Estimates, from a fitted model

For each compound: ML-estimated relative permittivity; ML-estimated mean atomic volume [Å³]; ML-estimated band gap [eV]
VO2F | 23.3 12.13 2.34
cobalt palladium oxide Co2PdO4 | 10.4 10.09 0.93
BaLi2Br3Cl | 8.3 26.6 6.90
lutetium zirconium tantalum oxide LuZrTaO6 | 23.4 12.09 4.49
chromium holmium molybdenum oxide CrHoMoO6 [Pbcn] | 17.9 11.91 1.79
Sr(BrO3)2 [Pa-3] | 6.8 16.24 5.25
GeCuSe2 | 13.3 22.3 1.25
Sr4GdHg2B3O12 | 12.3 13.80 3.62